Estimates, from a fitted model

Columns: ML-estimated shear modulus [GPa]; ML-estimated formation enthalpy per atom [eV per atom]; ML-estimated bulk modulus [GPa]; ML-estimated coefficient of thermal conductivity [W/(m K)]; ML-estimated atomic volume [Å³ per atom]
LuCr0.5Pd0.5 | 36.6, -0.41, 90, 20.7, 20
Sr(HO)2 | 19.6, -2.0, 31.8, 8.1, 12.0
Al2BaDy2O7 | 96, -3.7, 162, 2.95, 12.2
ZrNb2 | 24.1, -0.05, 139, 16.2, 19.8
Ba3Cr2O26Sb7Ta | 53, -2.2, 104, 2.31, 13.8
Co0.95Fe0.05O | 65, -1.3, 176, 8.0, 9.7
FeB0.92Au0.08F5 | 15.2, -2.7, 26.5, 1.81, 13.2
SrB4 | 120, -0.43, 144, 20.8, 11.2
Ba2LuCu3O7 | 62, -2.1, 111, 5.2, 13.2
MnZr5As | 56, -0.52, 118, 2.99, 20
ZrMoF | 64, -1.6, 156, 11.7, 15.5
AuCoTa4 | 91, -0.14, 231, 12.1, 16.5
Ag2Sc2Ge3S10 | 21.0, -0.9, 47.1, 1.04, 22
Ca2PdO4 | 61, -2.2, 133, 4.19, 12.3
Hf0.05Ti0.95N0.99 (#225) | 191, -1.8, 301, 52, 9.7
Zr6N5 (#12) | 123, -1.8, 217, 22.1, 13.1
TiSrGa2S6 | 22.0, -1.4, 42.5, 0.97, 22
CeCu2C2 | 53, -0.12, 106, 8.2, 14.0
AgCdF3 | 20.6, -1.9, 72, 1.65, 14.2
Zr0.99C0.01N0.935 | 160, -1.9, 229, 75, 12.0
Ni3Sc3Sn | 40.6, -0.61, 106, 14.9, 16.9
Ti2.55Nb0.45Zn1.1C1.8 | 110, -0.74, 162, 21.5, 12.9
Y0.002Nb0.9934Cr0.018Ga0.9866O4 (P2/c) | 80, -2.6, 216, 3.54, 10.7
Mo2Mg0.2Sc1.8CoC3 (#194) | 98, -0.45, 202, 13.6, 12.0
Bi2O5 | 53, -0.8, 109, 5.9, 13.3
Fe0.971Rh0.029 | 77, 0.01, 159, 56, 12.0
CdIn2SnAs4 | 27.2, -0.22, 58, 7.5, 28
CsMgF3 | 26.6, -3.6, 44.4, 2.28, 16.6
Pr3GaCP | 41.9, -0.9, 77, 3.23, 24
LiAu | 22.8, -0.48, 65, 90, 15.1
Ca(NaO)2 | 46.6, -2.2, 72, 9.0, 13.9
Al1.1Pt2.9 | 92, -0.75, 245, 22.0, 14.6